Estimated by a model fitted to DFT

* β-Mo2N (100) on a rhombohedral Bi2Te3 (0001) substrate: ML-r²SCAN+rVV10 (remark: this method failed a lab check: work of separation) W_sep 1.32 J m⁻²
* rhombohedral PdCoO2 (01-12) on a tetragonal Sn (110) substrate: ML-r²SCAN+rVV10 W_sep 1.56 J m⁻²
* hexagonal Ti3Se4 (10-10) on a Chevrel-phase Mo3Te4 (10-11) substrate: ML-r²SCAN+rVV10 W_sep 1.1 J m⁻²
* orthorhombic LaInO3 (100) on an orthorhombic BiInO3 (010) substrate: ML-r²SCAN+rVV10 W_sep 2.25 J m⁻²
* Pnma YScO3(001) on Fm-3m AgBr(100): ML-r²SCAN+rVV10 W_sep 0.78 J m⁻²
* Al (001) on a Sb2O3 (100) substrate: ML-r²SCAN+rVV10 (remark: this method failed a lab check: a work of adhesion's change between two substrates) W_sep 0.27 J m⁻²
* P4/mcc NbTe4(111) on F-43m InSb(111)A: ML-r²SCAN+rVV10 (remark: this method failed a lab check: work of separation) W_sep 1 J m⁻²
* Fd-3m TiW(100) [bcc (100)] on Fm-3m NiSi2(110): ML-r²SCAN+rVV10 W_sep 3.86 J m⁻²
* rhombohedral YI3 (0001) on a rhombohedral GeSb2Te4 (0001) substrate: ML-r²SCAN+rVV10 W_sep 0.23 J m⁻²
* tetragonal W5Si3 (110) on a monoclinic MgV2O6 (10-1) substrate: ML-r²SCAN+rVV10 (remark: this method failed a lab check: work of separation) W_sep 2.38 J m⁻²
* P21 HfZrO4(10-2) [ferroelectric hafnia (210)] on Pnma Ca2SiO4(010): ML-r²SCAN+rVV10 W_sep 2.47 J m⁻²
* B2 VTc (110) on a monoclinic ZrO2 (11-1) substrate: ML-r²SCAN+rVV10 (remark: this method failed a lab check: work of separation) W_sep 2.18 J m⁻²